The numbers that follow are not calculations or measurements: all are machine-learned estimates of what the specified method would give. Some random noise has been added.

The pair binding energy for neutral defects (energy released on pairing) that ML-estimated HSE06 assigns to a defect pair of interstitial Cr and Pd at the Sn position (Cr(i)–Pd(Sn)) in α-SnO (P4/nmm) is 2.47 eV.
For reference, the ML-estimated HSE06 E$_{bind}$ (> 0 is attractive) for neutral defects for zirconium at the gallium position adjacent to hydrogen at the antimony position in zinc blende GaSb is 2.0 eV.
If ML-estimated HSE06 is used for interstitial Sc next to interstitial Ta in zinc-blende GaP (F-43m), the resulting E_b (energy released on pairing) for neutral defects is 0.9 eV.
Density functional theory with ML-estimated HSE06 puts the complex binding energy (positive = bound) for neutral defects for a vacancy of O next to Cu on N's site in Si2N2O (Cmc21) at 2.4 eV.
If you need the neutral binding energy (referenced to the two isolated neutral defects, positive if pairing is favoured) for the nearest-neighbour configuration of a single Fe atom replacing Te and Sr occupying one Te site in 1L MoTe2, ML-estimated HSE06 gives 1.5 eV.
The binding energy (positive if they attract) (between neutral defects) for the Si$_\text{O}$–S$_\text{i}$ center in C-type Y$_2$O$_3$, according to ML-estimated HSE06, is 3.32 eV.
We consider a Ni_i-F_O pair in bromellite (BeO), for which the ML-estimated HSE06 binding energy (positive if they attract) (between neutral defects) is about 0.8 eV.
At the ML-estimated HSE06 level, the binding energy (positive if they attract) (between neutral defects) for the Te_Se–Br_Se complex in 2H-tungsten diselenide is 0.4 eV.
The table lists the ML-estimated HSE06 binding energy of the complex (neutral defects, energy cost of separating the pair) for a Zn–Re defect pair (Zn(i)–Re(Zr)) in tetragonal ZrSiO4 (I4_1/amd) as about 4.2 eV.
This section concerns Cd on La's site next to vanadium on La's site in hexagonal La2O3 (P-3m1), whose complex binding energy for neutral pair from neutral constituents (positive means attraction) in ML-estimated HSE06 is 4.8 eV.
The ML-estimated HSE06 functional places the binding energy (positive if they attract) (between neutral defects) for F on As's site next to Fe on Al's site in zinc-blende AlAs (F-43m) at about 0.86 eV.
For vanadium at the tin position next to a tin vacancy defect in cassiterite (SnO₂), the association energy (isolated defects minus complex) for neutral defects expected from ML-estimated HSE06 is about 3.4 eV.
Method: ML-estimated HSE06; property: complex binding energy (neutral pair from neutral constituents, energy cost of separating the pair); structure: the beryllium-chromium pair (Be_Zn–Crᵢ) in ZnO; value: 1.72 eV.
